Values estimated by a neural network for materials that may not exist (not simulated directly).

compound  space group  method  average linear thermal expansion coefficient at 300 K [10⁻⁶/K]
orthorhombic Cr2MnV2  Cmcm  ML-DFT (r2SCAN)  11